Surrogate-model predictions

estimated r2SCAN+rVV10 gives orthorhombic CrB(111) on a hexagonal La(0001) substrate a work per unit area to separate the interface into two free surfaces of 3.16 J m-2.

estimated r2SCAN+rVV10 gives Be(0001) on OsO2(110) (rutile structure) (remark: this method has passed no lab check, and failed one on pairs that react) a reversible work per unit area to separate the interface into two free surfaces of 3.16 J m-2.

estimated r2SCAN+rVV10 predicts that P-3m1 Pr2O3(0001) on P-3m1 MgBr2(0001) has a work per unit area to separate the interface into two free surfaces of 0.39 J m-2.

estimated r2SCAN+rVV10 gives cubic Sc3InN(100) on a tetragonal Nb4N5(001) substrate a work per unit area to separate the interface into two free surfaces of 4.09 J m-2.